# ML estimates

Formula & Symmetry & Case & Method & Result \\
\hline
TlBTe3 & Cc & - & ML-DFT (r2SCAN) & vibrational contribution to the free energy at 50 K 28.1 meV/atom \\
AgHf$_2$Te$_2$ & I4/mmm & - & ML-DFT (r2SCAN) & ρλ along the worst axis 61 ×10⁻¹⁶ Ω m² \\
MgPdRhGe & F-43m & - & ML-DFT (r2SCAN) & absorption cross section per particle volume (C$_{abs}$/V) for a small sphere immersed in water, 400 to 700 nm 22.1 μm²/μm³ \\
Al$_2$O$_7$Pt$_2$ & Fd$\bar{3}$m & temperature: 300 K & ML-DFT (r2SCAN) & four-phonon share of heat-carrying phonon scattering in per cent 5.01 \\
La$_4$Si$_3$ & I$\bar{4}$3d & - & ML-DFT (r2SCAN) & absorption cross section per particle volume (C$_{abs}$/V) for a small sphere immersed in water, 400 to 700 nm 14.5 μm²/μm³ \\
IrNbRhTa & I4/mmm & - & ML-DFT (r2SCAN) & absorption cross section per particle volume (C$_{abs}$/V) for a small sphere immersed in water, 400 to 700 nm 8.89 μm²/μm³ \\
CaDy$_6$S$_{14}$Sc$_2$Zn & P$\bar{1}$ & - & ML-r2SCAN and HSE06 & largest ω$_{LO}$ among the polar modes 379 cm^-1 \\
NaS$_2$Si & Pnma & - & ML-DD-r2SCANH & minimum direct energy gap less the fundamental gap with the dielectric-dependent hybrid DD-r²SCANH 0.035 eV \\